crystal & functional & remark & n-SBH [eV] \\
\hline
tetragonal NbAs(103)/cubic GaAs(110) interface & ML-r2SCAN+rVV10 with HSE06 band edges & this method failed a lab check & 0.72 \\
cubic Ag(110)/hexagonal WS2(0001) interface & ML-r2SCAN+rVV10 with HSE06 band edges & this method failed a lab check & 0.43 \\
hexagonal NbGe2(10-10)/rhombohedral InF3(01-12) interface, lattice match 2 & ML-r2SCAN+rVV10 with HSE06 band edges & this method failed a lab check & 0.49 \\
cubic Ag(111)/tetragonal HgCdTe2(112) [zincblende (110)] interface & ML-r2SCAN+rVV10 with HSE06 band edges & this method failed a lab check & -0.22 \\
I41/amd YSi2(001) on P63/mmc Zr2N2S(0001) & ML-r2SCAN+rVV10 with HSE06 band edges & this method failed a lab check & -0.12 \\
cubic HoRh(100)/orthorhombic As2SO6(001) interface & ML-r2SCAN+rVV10 with HSE06 band edges & this method failed a lab check; 4f levels left out & 2.45 \\
orthorhombic TiSi(001)/rhombohedral InGaZnO4(11-20) interface & ML-r2SCAN+rVV10 with HSE06 band edges & this method failed a lab check & -0.06 \\
hexagonal Ru(0001)/cubic SrO(100) interface & ML-r2SCAN+rVV10 with HSE06 band edges & this method failed a lab check & 2.15 \\
cubic Nb(111)/cubic Li2O(111) interface & ML-r2SCAN+rVV10 with HSE06 band edges & this method failed a lab check & 2.66 \\
I4/mmm NbGa3(001) on Immm Sr2PdO3(001) & ML-r2SCAN+rVV10 with HSE06 band edges & this method failed a lab check & 0.38 \\
hexagonal Ti2AlC(0001)/cubic KH(100) interface & ML-r2SCAN+rVV10 with HSE06 band edges & this method failed a lab check & 0.55 \\
rhombohedral Y2C(0001)/cubic ZnSe(110) interface & ML-r2SCAN+rVV10 with HSE06 band edges & this method failed a lab check & 0.25 \\
tetragonal TiAl3(001)/tetragonal CuAlTe2(001) interface & ML-r2SCAN+rVV10 with HSE06 band edges & this method failed a lab check & 1.67 \\
Fm-3m Al(110) on P4/nmm AgLaOS(001), fit 4 & ML-r2SCAN+rVV10 with HSE06 band edges & this method failed a lab check & 1.14 \\
cubic Nb3Sn(110)/monoclinic Zn2V2O7(110) interface & ML-r2SCAN+rVV10 with HSE06 band edges & this method failed a lab check & 0.30 \\
cubic ScPt3(100)/hexagonal MoTe2(0001) interface & ML-r2SCAN+rVV10 with HSE06 band edges & this method failed a lab check & 0.46 \\
cubic Co2MnSi(110)/orthorhombic LaOS(110) interface & ML-r2SCAN+rVV10 with HSE06 band edges & this method failed a lab check & 2.03 \\
Fm-3m Cu(111) on Pnma MoO3(100) & ML-r2SCAN+rVV10 with HSE06 band edges & this method failed a lab check & 0.25 \\
hexagonal TaB2(0001)/orthorhombic BaBr2(001) interface & ML-r2SCAN+rVV10 with HSE06 band edges & this method failed a lab check & 1.64 \\
P63/mmc Dy(0001) on Fm-3m BaS(100) & ML-r2SCAN+rVV10 with HSE06 band edges & this method failed a lab check; 4f levels left out & 0.07 \\
hexagonal MoP(10-11)/cubic ZnS(110) interface & ML-r2SCAN+rVV10 with HSE06 band edges & this method failed a lab check & 1.35 \\
cubic PaN(111)/cubic La2Hf2O7(110) interface, lattice match 2 & ML-r2SCAN+rVV10 with HSE06 band edges & this method failed a lab check & 1.49 \\
Pm-3n Nb3Sn(100) on Immm Na2PtO2(001), fit 2 & ML-r2SCAN+rVV10 with HSE06 band edges & this method failed a lab check & 1.11 \\
trigonal PtSe2(0001)/hexagonal InN(0001)B interface, lattice match 2 & ML-r2SCAN+rVV10 with HSE06 band edges & this method failed a lab check & -0.45 \\
orthorhombic ZrGe(010)/monoclinic Sc2Si2O7(010) interface & ML-r2SCAN+rVV10 with HSE06 band edges & this method failed a lab check & 1.76 \\
cubic BaMoO3(110)/tetragonal PbTiO3(100) interface & ML-r2SCAN+rVV10 with HSE06 band edges & this method failed a lab check & 0.34 \\
cubic Co2FeAl(110)/monoclinic Sb2AsS2(20-1) interface & ML-r2SCAN+rVV10 with HSE06 band edges & this method failed a lab check & 0.44 \\
Pm-3m SmRh(110) on C2/c Bi2Se3O10(110) & ML-r2SCAN+rVV10 with HSE06 band edges & this method failed a lab check; 4f levels left out & 1.00 \\
tetragonal Zr3Te(100)/cubic AgI(110) interface & ML-r2SCAN+rVV10 with HSE06 band edges & this method failed a lab check & 0.61 \\
cubic Pt(100)/orthorhombic Na2PtO2(011) interface & ML-r2SCAN+rVV10 with HSE06 band edges & this method failed a lab check & 2.38 \\
hexagonal NiSb(10-10)/cubic SrS(100) interface & ML-r2SCAN+rVV10 with HSE06 band edges & this method failed a lab check & 2.14 \\
cubic Nb3Te(110)/orthorhombic YScO3(001) interface & ML-r2SCAN+rVV10 with HSE06 band edges & this method failed a lab check & 2.38 \\